# Predictions of a model fitted to DFT for possibly hypothetical materials (not calculations)

crystal  method  remark  electron barrier [eV]
GeS monolayer/Zn(0001) interface  ML-r²SCAN+rVV10 with HSE06 band edges  this method failed a lab check  0.9
antimonene monolayer/Au(111) interface  ML-r²SCAN+rVV10 with HSE06 band edges  this method failed a lab check  0.8
WS2 monolayer/Ta2Se interface  ML-r²SCAN+rVV10 with HSE06 band edges  this method failed a lab check  0.2
WSSe monolayer (S side down)/TiN(100) interface  ML-r²SCAN+rVV10 with HSE06 band edges  this method failed a lab check  0.1
SnSe monolayer/Ni(111) interface  ML-r²SCAN+rVV10 with HSE06 band edges  this method failed a lab check  0.6
SnO monolayer/HfTe2 interface  ML-r²SCAN+rVV10 with HSE06 band edges  this method failed a lab check  2.6
monolayer MoSSe (S side down) on Al(100)  ML-r²SCAN+rVV10 with HSE06 band edges  this method failed a lab check  0.4
SnSe2 monolayer/VN(100) interface  ML-r²SCAN+rVV10 with HSE06 band edges  this method failed a lab check  0.0
monolayer BiOBr on PtTe2  ML-r²SCAN+rVV10 with HSE06 band edges  this method failed a lab check  -0.3
α-In2Se3 monolayer (octahedral In down)/Cd(0001) interface  ML-r²SCAN+rVV10 with HSE06 band edges  this method failed a lab check  -0.6
WSe2 monolayer/Ni(111) interface  ML-r²SCAN+rVV10 with HSE06 band edges  this method failed a lab check  0.8
PtTe2 monolayer/Pt(100) interface  ML-r²SCAN+rVV10 with HSE06 band edges  this method failed a lab check  1.0
MoTe2 monolayer/Ga(010) interface  ML-r²SCAN+rVV10 with HSE06 band edges  this method failed a lab check  0.6
monolayer Bi2Se3 on Tl(0001)  ML-r²SCAN+rVV10 with HSE06 band edges  this method failed a lab check  -0.9
monolayer HfS2 on RhTe2  ML-r²SCAN+rVV10 with HSE06 band edges  this method failed a lab check  0.3
monolayer ZrS3 on Mg(0001)  ML-r²SCAN+rVV10 with HSE06 band edges  this method failed a lab check  0.0
PbI2 monolayer/Au(111) interface  ML-r²SCAN+rVV10 with HSE06 band edges  this method failed a lab check  0.3
BiOBr monolayer/Ti2CCl2 interface  ML-r²SCAN+rVV10 with HSE06 band edges  this method failed a lab check  -0.1
Bi2Te3 monolayer/1T-TaS2 interface  ML-r²SCAN+rVV10 with HSE06 band edges  this method failed a lab check  0.1
MoSSe monolayer (S side down)/RhTe2 interface  ML-r²SCAN+rVV10 with HSE06 band edges  this method failed a lab check  0.6
h-BN monolayer/TaS2 interface  ML-r²SCAN+rVV10 with HSE06 band edges  this method failed a lab check  4.0
ZrS3 monolayer/Y(0001) interface  ML-r²SCAN+rVV10 with HSE06 band edges  this method failed a lab check  0.0
MoS2 monolayer/AuIn2(111) interface  ML-r²SCAN+rVV10 with HSE06 band edges  this method failed a lab check  0.4
HfSe2 monolayer/Ti3C2Cl2 interface  ML-r²SCAN+rVV10 with HSE06 band edges  this method failed a lab check  0.2
ZrSe2 monolayer/Y(10-10) interface  ML-r²SCAN+rVV10 with HSE06 band edges  this method failed a lab check  0.3
MoSi2N4 monolayer/RuO2(110) interface  ML-r²SCAN+rVV10 with HSE06 band edges  this method failed a lab check  1.5
MoSSe monolayer (Se side down)/Ni(100) interface  ML-r²SCAN+rVV10 with HSE06 band edges  this method failed a lab check  0.9
ZrSe3 monolayer/NbC(100) interface  ML-r²SCAN+rVV10 with HSE06 band edges  this method failed a lab check  0.4
phosphorene monolayer/NbSe2 interface  ML-r²SCAN+rVV10 with HSE06 band edges  this method failed a lab check  1.3
MoS2 monolayer/NiAl(110) interface  ML-r²SCAN+rVV10 with HSE06 band edges  this method failed a lab check  0.6
monolayer GeSe on Ir(111)  ML-r²SCAN+rVV10 with HSE06 band edges  this method failed a lab check  0.9
ZrNCl monolayer/Ag(111) interface  ML-r²SCAN+rVV10 with HSE06 band edges  this method failed a lab check  0.1